Compound, Space group, Functional, Ideal solar cell efficiency for a 0.5 μm thick absorber with direct absorption only [%]
Cs2FeMoS4, Fddd, ML-r2SCAN+rVV10 shifted to the HSE06 gap, 25.0
CsNaZn₂As₂, P4/nmm, ML-r2SCAN shifted to the HSE06 gap, 19.1
Li₂InAlF₆, Imm2, ML-r2SCAN shifted to the HSE06 gap, 0.0
Cs3Ga6H12Se4Br, P63mc, ML-r2SCAN shifted to the HSE06 gap, 0.0
Cs₂RbZrOF₅, I4mm, ML-r2SCAN shifted to the HSE06 gap, 0.0
KScGeS₄, P2₁, ML-r2SCAN+rVV10 shifted to the HSE06 gap, 1.7
PbAuScS₃, Pnma, ML-r2SCAN shifted to the HSE06 gap, 15.8
SrCoCr₂O₈, C2/m, ML-r2SCAN+U shifted to the HSE06 gap, 6.4
K2InAs, P21/m, ML-r2SCAN+rVV10 shifted to the HSE06 gap, 22.2
Na₃Ta₄Ti₂Ag₁₅O₂₀F₆, Cc, ML-r2SCAN+rVV10 shifted to the HSE06 gap, 3.8
Ba₁₁P₂Xe₃O₂₀, R3, ML-r2SCAN+rVV10 shifted to the HSE06 gap, 0.2
CsMgGaF₆, Imma, ML-r2SCAN shifted to the HSE06 gap, 0.0
Gd₆H₁₂InNO₂, P2₁, ML-r2SCAN+rVV10 shifted to the HSE06 gap, 15.8
KTlPuBr₆, P-31c, ML-r2SCAN+rVV10 shifted to the HSE06 gap, 24.2
Tl₂NpLaSe₄, P2/m, ML-r2SCAN+rVV10 shifted to the HSE06 gap, 18.3
LaSbF₆, P6₃/mmc, ML-r2SCAN+U shifted to the HSE06 gap, 0.0
TlCdAsBr₆, C2, ML-r2SCAN+rVV10 shifted to the HSE06 gap, 2.6
Mg₂HgP₂, Cmc2₁, ML-r2SCAN shifted to the HSE06 gap, 24.5
Sr₈Ca₇CrO₁₆, Cm, ML-r2SCAN shifted to the HSE06 gap, 1.3
MnGaIr2O6, Pna21, ML-r2SCAN+U shifted to the HSE06 gap, 23.0
V₂Ni₇Sn₄Mo₂O₂₅, P1, ML-r2SCAN+U shifted to the HSE06 gap, 10.3
CsSmSiS₄, P2₁2₁2₁, ML-r2SCAN+rVV10 shifted to the HSE06 gap, 0.2
RbAgPuCl₅, C2/c, ML-r2SCAN+U shifted to the HSE06 gap, 0.6
silver indium selenide, P4₂/m, ML-r2SCAN+rVV10 shifted to the HSE06 gap, 6.3